Surrogate-model predictions for possibly hypothetical materials

Sr2CaAu2 in #127 was studied in ML-r²SCAN, where its C11 equals 52 GPa.
Within ML-r²SCAN+rVV10, Ba2CaV3Er4 in P-4m2 is found to have a C11 of 55 GPa.
Within ML-r²SCAN+rVV10, NpTa3F12 in P-1 is found to have a C11 of 72 GPa.
AcNbTc2Ge4 in I4/mmm was studied in ML-r²SCAN, where its C11 equals 237 GPa.
Within ML-r²SCAN, Hf5V3Ga6Co3Rh3 in #47 is found to have a C11 of 262 GPa.
Ti5VIn2B3N3 in #2 was studied in ML-r²SCAN, where its C11 equals 379 GPa.
Within ML-r²SCAN+rVV10, BaCuAg in #19 is found to have a C11 of 56 GPa.
Within ML-r²SCAN, Rh4Al11 in R3 is found to have a C11 of 254 GPa.
Within ML-r²SCAN, Sr3Ga2SnO8 in #2 is found to have a C11 of 171 GPa.
Hf3Zr3InPt in #44 was studied in ML-r²SCAN, where its C11 equals 180 GPa.
Within ML-r²SCAN, BaAg3Ge in #129 is found to have a C11 of 90 GPa.
Gd3MoO7 in P212121 was studied in ML-r²SCAN+U, where its C11 equals 219 GPa.